These calculated values have been blurred a little, so none is exact.

For the interface between Ge and the Si(001) substrate, the approximate hybrid DFT (HSE06) valence band discontinuity ΔE_v (positive if higher in Ge) is 0.8 eV.
Approximate r2SCAN+rVV10 predicts the ideal work of separation for LaOS(111) on a CdAs₂(100) substrate to be about 0.81 J m-2.
The approximate PBE0 data give the binding energy ((B_Mg-Li_Mg) (q = 0) from B_Mg (q = +1) + Li_Mg (q = -1), isolated defects minus complex) for a B–Li defect pair (B_Mg–Li_Mg) in B1 MgO as about 0.97 eV.
For Br interstitial migration in GeO₂ (P3₁21, trigonal, α-quartz, -1 charge state), the upper bound on the 3D migration barrier at the approximate DFT (r2SCAN) level of theory is about 0.5 eV.
If you need the energy change on moving the impurity from bulk germanium to the interface for substitutional Ga on Ge or Si sites at the Si₀.₅Ge₀.₅/Ge(001) interface (at a coverage of 1.55 × 10¹⁴ atoms cm⁻²) (remark: the alloy is an ordered stand-in), approximate hybrid DFT (HSE06) gives about 0.07 eV.
We consider interstitial H next to interstitial H in HfO2 (Pca21), for which the approximate hybrid DFT (HSE06) metastable (+1/0) defect level above the top of the valence band is about 2.5 eV.
Next is the gallium dopant replacing silicon at site 1 of atomic plane 2 (coordinated by 4 Si) at the interface between silicon and amorphous Ti₀.₅₀Si₀.₅₀, sample 10, where approximate r2SCAN (VASP, relaxed) puts the E_seg relative to the bulk at about -0.44 eV.
Our approximate DFT (r2SCAN) estimate of the upper bound on the 3D migration barrier for Au interstitial migration in ordered Hf₀.₅Zr₀.₅O₂ (Pc, monoclinic, ordered ferroelectric, +3 charge state) (remark: r2SCAN's barrier changed by +0.33 eV from the smaller supercell to the larger, so it may not be converged in the cell's size) is 2.73 eV.
The approximate r2SCAN+rVV10 with HSE06 band edges result for the conduction band discontinuity ΔE_c (positive if higher in MgPSe₃) of monolayer MgPSe₃ stacked on monolayer SnS is about -0.34 eV.
System: Ge substituting for Al or Ga at the AlAs/GaAs(001) interface (at a coverage of 1.56 × 10¹⁴ atoms cm⁻²); functional: approximate DFT (r2SCAN); segregation energy from bulk AlAs: -0.01 eV.
The highest saddle-point energy for solute jumps for Vac_Ga-mediated Ge_Ga diffusion in GaAs (F4̄3m, cubic, zinc-blende, -2 charge state), according to approximate hybrid DFT (HSE06), is about 1.90 eV.
Estimated (+1/0) defect level above the top of the valence band for a Mg–Zn defect pair (Mg_Cu–Zn_Cu) in cuprite Cu₂O (remark: the host may rearrange around Mg_Cu–Zn_Cu(+1); the host may rearrange around Mg_Cu–Zn_Cu(0)) (approximate DFT (r2SCAN)): about 1.13 eV.
Entry for monolayer WSeTe stacked on monolayer WSi₂N₄ (remark: this method failed a lab check: barrier for holes): approximate r2SCAN+rVV10 with HSE06 band edges valence band discontinuity ΔE_v (positive if higher in WSi₂N₄) = -1.1 eV.
Our approximate hybrid DFT (HSE06) estimate of the (+6/+4) defect level above the top of the valence band for N on O's site next to interstitial H in bixbyite In2O3 (Ia-3) (remark: N_O–H_i(+6) is lower with its parts further apart; N_O–H_i(+6) may not be converged; N_O–H_i(+4) may not be converged; the host may rearrange around N_O–H_i(+6)) is about 0.4 eV.
The approximate hybrid DFT (HSE06) number for the (-2/-3) defect level above the top of the valence band of a Ga–Si defect pair (Ga_As–Si_As) in zinc blende GaAs is 1.1 eV.
In this work, the segregation energy normalised per defect for the F-doped Co Σ19(331) grain boundary (large-volume substitutional site) at the approximate LDA (VASP) level is about -2.01 eV.
Approximate r2SCAN with HSE06 band edges p-type barrier height for the interface between NbH₂ and ZnO(0001) (remark: this method failed its lab check): 3.5 eV.
With the approximate hybrid DFT (HSE06) functional, the partitioning energy (bulk Ge minus bulk Si) for In substituting for Ge or Si at the Ge/Si(001) heterointerface (at a coverage of 1.69 × 10¹⁴ atoms cm⁻²) works out to -0.6 eV.
